{"formula": "SiGe (25% Ge)/SiGe (93.75% Ge) heterojunction, coherently strained to (001)-oriented Ge", "xc": "ML-HSE06 + SOC", "remark": "this method failed a lab check", "hole barrier from the first layer into the second [eV]": -0.4}
{"formula": "Ti13Ni15Ge7C9", "sg": "P-4m2, tetragonal", "case": "(112) surface plane", "xc": "ML-PBEsol", "surface energy [J/m²]": 2.3}
{"formula": "Ba4AgHgSiBi", "sg": "P4/mmm, tetragonal", "case": "neutral vacant Ag site (Va_Ag), Ag-rich", "xc": "ML-r²SCAN", "defect formation energy [eV]": 0.2}
{"formula": "Hf", "sg": "P63/mmc", "case": "dilute Au solute", "xc": "ML-r²SCAN", "heat of solution from its element [eV]": -0.5}
{"formula": "Mo3Ge deposited on β-Ga2O3(100)", "xc": "ML-r2SCAN with HSE06 band edges", "remark": "this method failed a lab check", "electron barrier [eV]": 0.5}
{"formula": "niobium dioxyfluoride", "sg": "C2/c, monoclinic", "case": "interstitial H (H_i), growth conditions giving the lowest defect formation energy", "xc": "ML-r2SCAN with HSE06 band edges", "remark": "further charges may be stable", "formation energy with Fermi level in mid gap [eV]": -0.9}
{"formula": "MgPd5Si", "sg": "P4/mmm, tetragonal", "case": "Mg diffusing interstitially, path: the easiest", "xc": "ML-r2SCAN on a learned potential's paths", "migration barrier [eV]": 1.3}
{"formula": "In3BO6", "sg": "Pnma, orthorhombic", "xc": "ML-r²SCAN", "remark": "without LO-TO splitting", "top optical phonon [cm⁻¹]": 1037}